amorphous In50Ga37W13 oxide; ML-r2SCAN+rVV10 (remark: a learned potential made the glass); Young's modulus 98 GPa
amorphous Fe–Co–Si–B alloy (51 at.% Fe, 34 at.% Co, 9 at.% Si and 6 at.% B); ML-DFT-r2SCAN (remark: a learned potential made the glass; the modulus is about 15% above a fully relaxed glass's); Young's modulus 160 GPa
amorphous Al78Si13Zn9 oxide; ML-r2SCAN+rVV10 (remark: a learned potential made the glass); Young's modulus 139 GPa
amorphous Ti60Zr26La14 oxide; ML-r2SCAN+rVV10 (remark: a learned potential made the glass); Young's modulus 119 GPa